Formula  Theory  Remark  Density [g cm⁻³]
a-Fe68B20Si12  ML-r2SCAN meta-GGA  a learned potential made the glass  6.90
a-Si0.67In0.2Y0.13O0.55N0.86  ML-r2SCAN+rVV10  a learned potential made the glass  4.06
amorphous Al2O3/HfO2-doped ZrO2 (10.5 mol% Al2O3 and 9.9 mol% HfO2)  ML-r2SCAN+rVV10  a learned potential made the glass  5.56
a-Hf0.9Sc0.1O1.21N0.49  ML-r2SCAN+rVV10  a learned potential made the glass  9.39
amorphous Si85Ba5B5Y5 oxynitride with 22% N  ML-r2SCAN+rVV10  a learned potential made the glass  2.76
a-Se45As33Sb22  ML-r2SCAN+rVV10  a learned potential made the glass  4.94
a-Se37Sb35Te28  ML-r2SCAN+rVV10  a learned potential made the glass  5.49
a-B0.55Si0.2Hf0.19La0.06O0.81N0.59  ML-r2SCAN+rVV10  a learned potential made the glass  4.24